Values estimated by a neural network for real and hypothetical materials:

Formula; Symmetry; System; Functional; Remark; Result
Ba3PdAs2; R-3m, rhombohedral; (01-12) face, from the bulk band edges; ML-HSE06; -; VBM depth below vacuum 2.62 eV
KNbF6; P42/mcm; -; ML-r²SCAN+rVV10; -; enthalpy of formation -3.44 eV per atom
Ir4ZnAl3; R-3m, rhombohedral; -; ML-r2SCAN; -; plasma frequency ωp 5.77 eV
Zr2P; Fd-3m, cubic; -; ML-r2SCAN; -; plasma frequency ωp 2.60 eV
Ba3Nb2O2(AsO4)4; P-1, triclinic; O vacancy defect (VO), growth conditions most conducive to defect formation; ML-r²SCAN with HSE06 band edges; further charges may be stable; energy of defect formation with the Fermi level at the gap centre 0.59 eV
Hf3OsCu2; P-3m1, trigonal; -; ML-r2SCAN; -; estimated energy band gap 0.00 eV
Co2ScGe; P63/mmc, hexagonal; -; ML-r2SCAN; -; bulk modulus B 128 GPa
glassy Zr55B24P21 (at.%); -; -; ML-r2SCAN; a learned potential made the glass; density ρ 5.78 g/cm^3
Ca3Bi4; Cmcm; (111) surface; ML-r2SCAN; -; E_vac − EF 3.76 eV
cubic LaN (100)/cubic antiperovskite Sr3BiN (110) heterostructure; -; -; ML-r²SCAN+rVV10 with HSE06 band edges; -; valence band lineup (film measured from the substrate) -0.99 eV
monolayer ZrS3 on PtTe2; -; -; ML-r²SCAN+rVV10; -; unrelaxed work of separation W_sep 0.30 J m⁻²
Rh6Sn5Bi; P31m, trigonal; (0001) face; ML-r2SCAN; -; E_vac − EF 4.34 eV